# Predictions of a model fitted to DFT

formula	space group	method	refractive index at 589 nm (across c)
tetragonal GaTaTiO$_6$	P4$_2$nm, no. 102	ML-r2SCAN+U shifted to the HSE06 gap	2.25